Machine-learning estimates, not calculations

crystal  theory  work of separation [J/m²]
P4/mmm NbIr(100)/Cmcm TiSi2(021) interface  estimated r2SCAN+rVV10  4.48
Pnma Bi2S3(100) on P-3m1 La2O2Se(0001)  estimated r2SCAN+rVV10  0.54